Estimated by a model fitted to DFT

Within estimated r2SCAN+rVV10, a Pm-3n W(100)/Fm-3m Ni(110) stack is found to have a W$_{sep}$ of 5.27 J m⁻².

Within estimated r2SCAN+rVV10, Fm-3m Ag(110) on P-3m1 SrZn2As2(10-11) (remark: this method failed a lab check: work of separation) is found to have a W$_{sep}$ of 1.17 J m⁻².